Estimated by a model fitted to DFT

With ML-predicted r2SCAN+rVV10, we obtain for Au(111) grown on MnIr(110) a work of interfacial separation of 3.29 J m-2.